Compound & Space group & Case & Theory & Remark & Result \\
\hline
Sr6In2Al4O15 & C2 & - & ML-r2SCAN & - & equivalent Debye temperature for the first phonon frequency moment 655 K \\
Sr2MgWO6 & P1 & - & ML-r2SCAN & - & cohesion energy 6.02 eV/atom \\
BaMgF4 & Cmc21 & S on F's site, in the growth that favours it most & ML-r2SCAN with HSE06 band edges & further charges may be stable & defect formation energy at the valence band maximum (q = +2) -3.28 eV \\
monoclinic Rb$_3$Sr$_5$Nb$_4$V$_4$O$_{24}$ & C2 & - & ML-r2SCAN & - & mass density 5.48 g/cc \\
Sr2CaMoO6 & P21/c & at 300 K & ML-r2SCAN & - & median group speed of heat-conducting phonon modes 3.03 km/s \\
La4C3 & I-43d & - & ML-r2SCAN & - & longitudinal piezoelectric e constant maximised over direction 2.24 C/m² \\
tetragonal Sr$_4$Ca$_9$Cd$_4$O$_{17}$ & P4/mmm & - & ML-r2SCAN & - & infrared intensity I$_{IR}$ of the strongest IR-active phonon 5025 km/mol \\
orthorhombic In$_4$TeS$_3$ & Pmn2$_1$ & - & ML-r2SCAN+rVV10 and r2SCAN & - & frequency of the strongest IR mode 244 cm⁻¹ \\
orthorhombic Sc$_2$MnN & Cmcm & - & ML-r2SCAN & - & magnetization 0.018 T \\
tetragonal Sr$_5$ZnIn$_4$ & P4/mmm & - & ML-r2SCAN & - & imaginary part of the interband dielectric function at 5 eV 3.69 \\
V$_2$O$_5$(001)/Nb(110) interface & - & - & ML-r2SCAN+rVV10 & - & interface spacing 1.09 angstrom \\
tetragonal Zn$_2$SnSiAs$_4$ & I$\bar{4}$ & - & ML-r2SCAN+rVV10 & - & lattice vibrational free energy at 298 K -18 meV/atom \\
tetragonal Ti$_4$MnRu$_5$ & P4/mmm & - & ML-r2SCAN & - & elastic constant C$_{12}$ 127 GPa \\
TlVF2 & R-3m & - & ML-r2SCAN+U & - & electronic DOS g(E$_F$) 0.180 per eV per atom \\
tetragonal Rb$_8$Hg$_4$InVSi$_2$Te$_{16}$ & P$\bar{4}$2m & - & ML-r2SCAN+rVV10 & - & cohesion energy 2.79 eV/atom \\
TlYIn2Br6 & R3 & - & ML-r2SCAN+rVV10 shifted to the HSE06 gap & - & predicted absorption threshold measured from the band-gap energy 0.112 eV \\